* In2Cd2AsPS2 (Iba2, #45), S-on-P antisite: ML-r2SCAN+rVV10 with HSE06 band edges (remark: further charges may be stable) transition level ε(1+/0) measured from the VBM 1.15 eV
* TiBaK2S5 (P2_1, #4), substitutional Cl on the S site: ML-HSE06 (remark: further charges may be stable) transition level ε(1+/0) measured from the VBM 1.16 eV
* MgCd2ZnSe4 (I-4), Hf on Mg's site: ML-DD-RSH-CAM (remark: further charges may be stable) transition level ε(1+/0) measured from the VBM 2.73 eV
* rhombohedral SmOF, substitutional Zr on the Sm site: ML-r2SCAN with HSE06 band edges (remark: further charges may be stable; 4f levels left out) transition level ε(1+/0) measured from the VBM 5.29 eV